ML-r2SCAN+rVV10 predicts that amorphous Al79Ba21 oxynitride with 19% N (remark: a learned potential made the glass) has a Young's modulus (Y) of 107 GPa. ML-r2SCAN+rVV10 predicts that amorphous Al45Cu25Si17Zr13 oxide (remark: a learned potential made the glass) has a Young's modulus (Y) of 113 GPa. ML-r2SCAN+rVV10 gives Ti0.73Nb0.21Ta0.06O2.135 glass (remark: a learned potential made the glass) a Young's modulus (Y) of 109 GPa. ML-r2SCAN+rVV10 gives Si0.42Sb0.16Se0.42 glass (remark: a learned potential made the glass) a Young's modulus (Y) of 31.4 GPa. ML-r2SCAN+rVV10 predicts that non-crystalline Hf0.67B0.33 (ρ = 2.442 g/cm³) (remark: a learned potential made the glass) has a Young's modulus (Y) of 156 GPa. ML-r2SCAN+rVV10 predicts that Bi0.39Se0.61 glass (remark: a learned potential made the glass) has a Young's modulus (Y) of 23.8 GPa. ML-r2SCAN gives Mo0.4W0.1Co0.09B0.41 glass (remark: a learned potential made the glass; the modulus is about 15% above a fully relaxed glass's) a Young's modulus (Y) of 267 GPa. ML-r2SCAN+rVV10 predicts that As0.3Sb0.07Te0.46Se0.17 glass (remark: a learned potential made the glass) has a Young's modulus (Y) of 18.4 GPa. ML-r2SCAN+rVV10 gives amorphous Al42Hf38Zr20 oxide (remark: a learned potential made the glass) a Young's modulus (Y) of 150 GPa. ML-r2SCAN+rVV10 predicts that amorphous Zr84Si16 oxide (remark: a learned potential made the glass) has a Young's modulus (Y) of 127 GPa. ML-r2SCAN predicts that Ta0.22B0.78 glass (remark: a learned potential made the glass; the modulus is about 15% above a fully relaxed glass's) has a Young's modulus (Y) of 273 GPa. ML-r2SCAN+rVV10 predicts that Si0.7Zr0.18P0.12O2.06 glass (remark: a learned potential made the glass) has a Young's modulus (Y) of 65 GPa. ML-r2SCAN+rVV10 gives Si–B–C glass (14 at.% Si, 25 at.% B and 61 at.% C, ρ = 2.709 g/cm³) (remark: a learned potential made the glass) a Young's modulus (Y) of 318 GPa. ML-r2SCAN+rVV10 gives Al0.63Lu0.19La0.1Ba0.08O1.46 glass (remark: a learned potential made the glass) a Young's modulus (Y) of 106 GPa. ML-r2SCAN+rVV10 predicts that Hf0.47Ti0.45Zr0.08O2 glass (remark: a learned potential made the glass) has a Young's modulus (Y) of 136 GPa. ML-r2SCAN+rVV10 predicts that hafnium barium oxynitride glass (Ba/(Hf+Ba) = 0.38, N/(N+O) = 0.44) (remark: a learned potential made the glass) has a Young's modulus (Y) of 79 GPa. ML-r2SCAN+rVV10 gives amorphous Sn57Hf25Si18 oxide (remark: a learned potential made the glass) a Young's modulus (Y) of 116 GPa. ML-r2SCAN+rVV10 gives amorphous La54Ta26Al20 oxide (remark: a learned potential made the glass) a Young's modulus (Y) of 90 GPa. ML-r2SCAN+rVV10 gives amorphous Ta50Zn40B10 oxide (remark: a learned potential made the glass) a Young's modulus (Y) of 89 GPa. ML-r2SCAN+rVV10 gives In0.6Ge0.4O1.7 glass (remark: a learned potential made the glass) a Young's modulus (Y) of 95 GPa. ML-r2SCAN+rVV10 predicts that a-Hf₀.₈₂Mg₀.₁₁Ge₀.₀₇Ox (remark: a learned potential made the glass) has a Young's modulus (Y) of 144 GPa. ML-r2SCAN+rVV10 gives Ge0.43Sb0.22Te0.35 glass (remark: a learned potential made the glass) a Young's modulus (Y) of 34.0 GPa. ML-r2SCAN+rVV10 gives In0.62Si0.29Ga0.09O1.645 glass (remark: a learned potential made the glass) a Young's modulus (Y) of 94 GPa. ML-r2SCAN+rVV10 predicts that amorphous Te46Al43Ti11 oxide (remark: a learned potential made the glass) has a Young's modulus (Y) of 72 GPa.